Machine-learning estimates, not calculations

a pyroxene-type BiGaO$_{3}$ (001)/orthorhombic BaSiN$_{2}$ (010) junction was studied in ML-estimated r2SCAN+rVV10, where its W$_{sep}$ equals 0.6 J/m².
Within ML-estimated r2SCAN+rVV10, an Os (0001)/Ti-terminated Ti$_{2}$SC (0001) stack (remark: this method has passed no lab check, and failed one on pairs that react) is found to have a W$_{sep}$ of 5.7 J/m².
Pm-3m Fe4N(111) on P4/mmm MnIr(110) was studied in ML-estimated r2SCAN+rVV10, where its W$_{sep}$ equals 4.6 J/m².
Within ML-estimated r2SCAN+rVV10, a tetragonal Hf$_{2}$Si (211)/3C-Ag (100) junction is found to have a W$_{sep}$ of 2.6 J/m².
a tetragonal Nb$_{3}$Si$_{2}$ (110)/tetragonal Mo$_{5}$Si$_{3}$ (110) junction was studied in ML-estimated r2SCAN+rVV10, where its W$_{sep}$ equals 4.5 J/m².
Within ML-estimated r2SCAN+rVV10, an orthorhombic Ni$_{3}$B (010)/cubic FeRh (110) junction is found to have a W$_{sep}$ of 4.7 J/m².
Within ML-estimated r2SCAN+rVV10, Fm-3m NaCl(100) on P-3m1 CaZn2P2(10-11) is found to have a W$_{sep}$ of 0.5 J/m².
a cubic Ir (100)/L12 TmIn$_{3}$ (110) junction was studied in ML-estimated r2SCAN+rVV10, where its W$_{sep}$ equals 4 J/m².